Properties predicted by machine learning for possibly hypothetical materials:

According to ML-r²SCAN, Sr2SiO4 [C2/m, No. 12] has a shear modulus of 37.2 GPa.

At the ML-r2SCAN+rVV10 with HSE06 band edges level, the YPt3(100)/AgCuS(010) contact (remark: this method failed a lab check) shows an electron barrier of 0.52 eV.